As1 Bi1 Se3 (R3m), (0001) surface
functional: ML-r²SCAN+D4
surface energy σ: 0.12 J m-2

melt-quenched amorphous Ta0.71Al0.18Pb0.11O2.155
functional: ML-DFT-r2SCAN
remark: a learned potential made the glass
static relative permittivity: 16.3

P6/mmm BaAg5(11-21) on R-3c InF3(10-14)
functional: ML-r²SCAN+rVV10 with HSE06 band edges
remark: this method failed a lab check
n-type SBH: 0.53 eV

Ca-terminated CaSnO3(010) covered by Sb(0001)
functional: ML-r²SCAN+rVV10 with HSE06 band edges
n-type SBH: 1.58 eV